* Mo2IrRh in Pmm2: ML-r²SCAN dip reflectivity R_dip 57 %
* Zr3Cr2Pd in Cmmm, #65: ML-r²SCAN dip reflectivity R_dip 47 %
* YLaAl2 in Amm2: ML-r²SCAN dip reflectivity R_dip 49 %
* MgPd9In2 in P4/mmm: ML-r²SCAN dip reflectivity R_dip 57 %
* LaMn2Cu2O4Se2 in Pmm2: ML-r2SCAN+rVV10 dip reflectivity R_dip 17 %
* V3IrN in Pm-3m, #221: ML-r²SCAN dip reflectivity R_dip 55 %
* GaNbTe2 in Fm-3m, #225: ML-r²SCAN dip reflectivity R_dip 37 %
* Ca2SrTa2 in P21/m, #11: ML-r²SCAN dip reflectivity R_dip 46 %
* GaMgZn4 in P6/mmm: ML-r²SCAN dip reflectivity R_dip 77 %
* La5IrH2 in Pbam, #55: ML-r²SCAN dip reflectivity R_dip 40 %
* ZrCuGeSb in P4/nmm: ML-r²SCAN dip reflectivity R_dip 47 %
* BaSr2InCu2 in R3c: ML-r²SCAN dip reflectivity R_dip 39 %
* Ag2AlBi in R-3m: ML-r²SCAN dip reflectivity R_dip 63 %
* RhAu2Sn4 in R-3m, #166: ML-r²SCAN dip reflectivity R_dip 59 %
* Li3Al9Co8Ni8 in I41md, #109: ML-r²SCAN dip reflectivity R_dip 44 %
* La2Sc2Nb2O in I4/mmm: ML-r²SCAN dip reflectivity R_dip 52 %